In place of calculations or measurements, all entries below give a machine-learned model's estimate of what the named method would yield. Some random noise has been added.

Estimated segregation energy per dopant atom for Be on the Si sublattice at the interface that Si(111) forms with Hf5Ge3 (remark: an idealized interface) (ML-r2SCAN): -1.6 eV.
For the B-on-Si substitution sitting between the Rh film and the SiGe(001) surface (remark: an idealized interface), the energy of segregation (dopant at the optimal interface site minus dopant in the semiconductor) expected from ML-r2SCAN is -0.34 eV.
The entry for an interstitial Mn atom at the Ge(001) face beneath a layer of Sc5Si3 (Mn5Si3 type) (remark: an idealized interface) records the ML-r2SCAN segregation energy (best interface site versus semiconductor bulk, negative values favour pile-up) as about -3.4 eV.
The predicted segregation energy per atom (most stable interface position minus a position inside the semiconductor) for the B_i defect where amorphous ScTaO4 meets Si(001) (remark: an idealized interface; a learned potential made the glass), using ML-r2SCAN, is -3.1 eV.
System: a substitutional Sn atom at the interface of VIr (relaxed from COD 2310206) on Si(111) (remark: an idealized interface); functional: ML-r2SCAN; interface segregation energy: about -0.4 eV.
Method: ML-r2SCAN; property: segregation energy (dopant energy at the best interface site minus that inside the semiconductor); structure: an interstitial Cu atom at the interface of Ge(111) with an overlayer of Zr2Rh (remark: an idealized interface); value: -1.6 eV.
The ML-r2SCAN number for the segregation energy per dopant atom of the Au interstitial at the junction of Nb3Rh (relaxed from COD 1538197) and Si(110) (remark: an idealized interface) is about -2.4 eV.
What does ML-r2SCAN give for the segregation energy (dopant energy at the best interface site minus that inside the semiconductor) of a single Ni interstitial at the Zr5Ge3/Si(111) interface (remark: an idealized interface)? about -1.4 eV.
For the Pt_i defect at the junction of W and Si(111) (remark: an idealized interface), ML-r2SCAN gives the interface segregation energy as -2.31 eV.
As for the Se-on-Ge substitution where Ag meets Ge(110) (remark: an idealized interface), the bulk-to-interface segregation energy with ML-r2SCAN comes out at -2.4 eV.
Here the interfacial segregation energy for a substitutional As atom in the interfacial region of amorphous AlO1.29N0.14/Si(001) (remark: an idealized interface; a learned potential made the glass) is given by ML-r2SCAN as -0.6 eV.
Estimated minimum segregation energy (interface minus semiconductor interior, at the most favourable site) for Sc5Sn3 on Si(001) with O at an interstitial site at the interface (remark: an idealized interface) (ML-r2SCAN): -1.1 eV.
In the ML-r2SCAN description of Zn at a site normally held by Si at the interface that Si(110) forms with GdSi (FeB type) (remark: an idealized interface), the segregation energy (best interface site versus semiconductor bulk, negative values favour pile-up) is -2.1 eV.
Result for an extra H atom between lattice sites at the interface of LaGe on Si(111) (remark: an idealized interface), ML-r2SCAN level, interface segregation energy (referenced to the dopant inside the semiconductor, negative if the best interface site attracts it): -1.5 eV.
Our ML-r2SCAN estimate of the interface segregation energy (lowest-energy interface site minus semiconductor bulk site) for an interstitial Na atom at an interface site in the YPd3/Ge(111) stack (remark: an idealized interface) is -1.1 eV.
When a single Ga atom replacing Si at the interface that Si(110) forms with Lu (remark: an idealized interface) is treated with ML-r2SCAN, the solute segregation energy (energy with the dopant at its preferred interface site less that with it in the semiconductor) is -1.01 eV.
In this work, the segregation energy (best interface site versus semiconductor bulk, negative values favour pile-up) for Be on the Si sublattice at the Nb4N5/Si(001) interface (remark: an idealized interface) at the ML-r2SCAN level is -2.0 eV.
What does ML-r2SCAN give for the dopant segregation energy (positive if the dopant prefers the semiconductor interior to every interface site) of an extra Au atom between lattice sites at the interface that SiGe(001) forms with TiNi2Ga (relaxed from COD 1522461) (remark: an idealized interface)? -1.8 eV.
